Surrogate-model predictions:

crystal  space group  theory  enthalpy of formation [eV per atom]
Zr3Cu4Co2  P-3m1  ML-r²SCAN  -0.11
monoclinic ScMgCo4B4  P2_1/c  ML-r²SCAN  -0.38